{"formula": "tetragonal Be₂SnGeP₄", "sg": "I-4, #82", "xc": "ML-r2SCAN and r2SCAN+rVV10", "εs": 11.3}
{"formula": "tetragonal Sr₂Mg₆Rh₃Au₃", "sg": "I4/mmm, #139", "xc": "ML-r2SCAN", "electrical resistivity at 300 K [μΩ·cm]": 15.2}
{"formula": "rhombohedral ZnBi₂O₄", "sg": "R-3m, #166", "xc": "ML-r2SCAN, without spin-orbit coupling, over all directions", "electron effective mass [m_e]": 0.90}
{"formula": "hexagonal Ru(10-10) grown on tetragonal BAsO₄(100)", "xc": "ML-r2SCAN+rVV10", "remark": "this method failed a lab check", "ideal work of separation (W_sep) [J/m2]": 1.53}
{"formula": "rhombohedral Tm₃AlO₆(0001) slab", "sg": "R-3, #148", "case": "from the bulk band edges", "xc": "ML-r2SCAN", "remark": "4f levels left out", "IP [eV]": 5.52}
{"formula": "ZnSe(001)/YRh interface", "xc": "ML-r2SCAN", "interface energy E_int [J/m2]": -0.68}
{"formula": "orthorhombic strontium titanium trioxide (SrTiO₃)", "sg": "C222₁, #20", "case": "vacancy on the Ti sublattice (V_Ti), in the growth that favours it most", "xc": "ML-r2SCAN with HSE06 band edges", "remark": "further charges may be stable", "E_form (EF at midgap) [eV]": 2.40}
{"formula": "rhombohedral Mg₄GaCo₂GeRh₂", "sg": "R-3m, #166", "xc": "ML-r2SCAN", "shear modulus μ [GPa]": 65}